Learned estimates of DFT results for known or invented materials (not simulated directly):

We ran ML-r²SCAN+rVV10 on Sc5MgSb6 (Fm-3m, no. 225) and found that its unscreened plasma frequency is 2.90 eV.
We ran ML-r²SCAN+rVV10 with HSE06 band edges on trinickel silicide (100)/RbSmSe2(11-20) (remark: this method failed a lab check; 4f levels left out) and found that its n-type barrier height is 0.63 eV.
We ran ML-r2SCAN on the (100) surface of MnS (manganese(II) sulfide) (F-43m, no. 216) and found that its ionization potential (IP) is 5.95 eV.
When 1L-WSi2N4 in contact with tantalum(111) is calculated with ML-r²SCAN+rVV10 with HSE06 band edges (remark: this method failed a lab check), the n-type barrier height is 0.15 eV.
We ran ML-HSE06 on the N(P) defect in CaIn2P2 (P6_3/mmc, no. 194) (remark: further charges may be stable) and found that its (−/0) charge transition level above the VBM is 1.11 eV.
When InAsS4 (P2/m, no. 10) is calculated with ML-r²SCAN+rVV10, the bulk modulus is 38.3 GPa.
We ran ML-r2SCAN on the V(O)× defect in Na2TeRh2Pb3W3O19 (Cmm2, no. 35) (oxygen-rich environment) and found that its defect formation energy is 1.52 eV.
We ran ML-r²SCAN+rVV10 with HSE06 band edges on I-42d AgInSe2(110) on Fd-3m Ge(100) and found that its valence band offset of AgInSe2 with respect to Ge is -0.98 eV.